Estimates, from a fitted model

# ML-estimated band gap energy [electronvolts]; ML-estimated isotropic shear modulus [GPa]; ML-estimated average volume per atom [Å³/atom]; ML-estimated formation enthalpy per atom [eV/at.]; ML-estimated thermal conductivity [W/m·K]
CsEuMnSbSe5 0.9 12.6 30 -1.08 0.60
La$_4$Ba$_9$Rb$_2$Se$_{16}$ 2.7 21.0 33 -2.20 1.02
monoclinic GdAgSe$_{0.7}$S$_{1.3}$ (space group P2$_1$, no. 4) 2.0 26.1 23 -1.46 0.70
Mn$_3$Ba$_2$S$_5$O$_{18}$ 5.8 29.7 13.3 -2.14 2.02
Al0.5B0.5N 6.1 179 8.4 -1.38 46.7
Sc$_{0.75}$Bi$_{0.25}$I$_3$ 2.0 8.0 40 -1.09 0.58
Zr0.9Cu0.1S2 1.4 26.2 22 -1.67 2.94
SnRbAsSe$_5$ 1.6 9.7 30 -0.52 0.61
orthorhombic Zn$_3$Cs$_2$Te$_4$ (space group Ibam, no. 72) 2.7 12.0 34 -0.86 0.78
InBr$_3$O$_9$ 4.8 15.0 15.4 -0.30 1.75
NaBa$_4$Ga$_{0.24}$B$_{2.76}$N$_6$ 3.0 27.6 17.7 -1.11 1.58
PbTe$_{0.1}$Se$_{0.9}$ 0.19 25.9 29 -0.48 1.27
F$_{0.7}$Sn$_{0.3}$Te 1.2 13.3 26 -1.09 1.27
K$_{1.8}$Tl$_{0.2}$AgAs$_3$Se$_6$ 1.7 10.5 28 -0.46 0.51
Cu$_3$GeO$_4$ 1.6 29.4 11.9 -1.09 3.92
MgIn$_2$Te$_4$ 1.6 13.2 34 -0.59 1.36